Surrogate-model predictions

With ML-estimated HSE06, we obtain for the C_Si-K_i complex in Si-I (remark: shallow levels aren't counted) a (+1/-1) charge transition level above the VBM of 1.1 eV.
Calculations on Te on O's site next to interstitial Be in monoclinic HfO2 (P21/c) with surrogate HSE06 (remark: shallow levels aren't counted) yield a (+6/+4) charge transition level above the VBM of 0.93 eV.
Calculations on the Nb_Al-Si_Al complex in θ-Al2O3 (No. 12) with ML-HSE06 (remark: shallow levels aren't counted) yield a (0/-1) charge transition level above the VBM of 6.08 eV.